formula  symmetry  theory  elastic stiffness C66 [GPa]
Ba1 Bi1 Ga1 Sb1  Cmcm, orthorhombic  ML-r2SCAN+rVV10  16.8